Surrogate-model predictions

an orthorhombic YSi(010)/orthorhombic Ti$_{3}$B$_{4}$(001) junction was studied in surrogate r2SCAN+rVV10, where its work of separation W$_{sep}$ equals 1.68 J/m2. a post-perovskite CaPtO$_{3}$(010)/rhombohedral RbLaO$_{2}$(0001) junction was studied in surrogate r2SCAN+rVV10, where its work of separation W$_{sep}$ equals 1.06 J/m2. Within surrogate r2SCAN+rVV10, an orthorhombic Mg$_{2}$SiO$_{4}$(101)/cubic ZnSe(100) junction is found to have a work of separation W$_{sep}$ of 1.4 J/m2. a tetragonal Ti$_{5}$Si$_{4}$(001)/tetragonal Ba$_{2}$ZrO$_{4}$(001) junction was studied in surrogate r2SCAN+rVV10 (remark: this method failed a lab check: work of separation), where its work of separation W$_{sep}$ equals 1.42 J/m2.